Estimated by a model fitted to DFT

According to ML-predicted r2SCAN+rVV10, Pt(110) [Fm-3m]/ScPd3(111) [Pm-3m] has a work of separation of 3.81 J/m².